Surrogate-model predictions (not calculations)

crystal & space group & case & theory & remark & result \\
\hline
CeNiAl$_3$ & I4mm, No. 107 & - & ML-r2SCAN & - & highest plasma frequency 3.22 eV \\
CsVOCl4 & C2 & - & ML-r2SCAN & - & electron polaron mass 9.7 m_e \\
MgGa2GeP4 & I-4 & - & ML-r2SCAN+rVV10 & - & Poisson ratio 0.262 \\
Ge$_2$O$_5$ & P$\bar{1}$, No. 2 & - & ML-r2SCAN + spin-orbit coupling & - & valence spin splitting 0.00 meV \\
Ti$_5$Mn$_4$Ba & P4/mmm, No. 123 & - & ML-r2SCAN & - & absorption of a small sphere in water (400 to 700 nm) 13.3 μm²/μm³ \\
CsVTeO6 & R3 & - & an ML model of an independent-particle absorption spectrum (r2SCAN, shifted to HSE06's gap) & - & birefringence at 589 nm 0.138 \\
CdZnS2 & P-4m2 & Al on Zn's site & ML-r2SCAN with HSE06 band edges & further charges may be stable & transition level below conduction band (+1/0) 0.03 eV \\
Hf$_2$ZnCuNi$_2$ & P2$_1$/m, No. 11 & - & ML-r2SCAN & - & rms Fermi velocity 3.65 ×10⁵ m/s \\
Ba$_4$As$_2$O$_9$ & P321, No. 150 & - & ML-HSE06, of the electrons alone, at long wavelengths & - & birefringence 0.013 \\
NaLiPuBr$_6$ & P$\bar{3}$1c, No. 163 & - & ML-r2SCAN+rVV10 shifted to the HSE06 gap & - & refractive index at long wavelengths 1.93 \\
TiInNi2Sb3Au4 & C2/m & - & ML-r2SCAN & - & colour CIELAB (L*) 81.3 \\
RbAlO$_2$ & R$\bar{3}$m, No. 166 & - & ML-r2SCAN & - & ionic permittivity 6.9 \\